Properties predicted by machine learning (not first-principles results)

When RbKZn2Cl6 (P1) is calculated with ML-r²SCAN and r²SCAN+rVV10, the optical dielectric constant is 2.57.

We ran ML-r²SCAN on amorphous Al57Zn26Zr17 oxide (remark: a learned potential made the glass) and found that its low-frequency dielectric constant is 12.1.

When Sr7AlV4Zn7S22 (Imm2) is calculated with ML-r²SCANh, the static εr is 12.9.

We ran ML-r²SCAN on Sr2Mg7Ag6P9 (I4mm) and found that its predicted band gap Eg is 0.00 eV.

We ran ML-r²SCAN+rVV10 with HSE06 band edges on the orthorhombic LaYO3(100)/cubic ZnTe(110) heterojunction and found that its Ev(LaYO3) - Ev(ZnTe) is -2.28 eV.

We ran ML-r²SCAN and HSE06 on Sr3Gd4O9 (R3) and found that its static εr is 19.9.

When a cubic Ag(110)/tetragonal NaMgAs(001) stack is calculated with ML-r²SCAN+rVV10 with HSE06 band edges (remark: this method failed a lab check), the electron injection barrier is 0.63 eV.

When TiGe2N4 (I-42d) is calculated with ML-r²SCAN, the static εr is 13.5.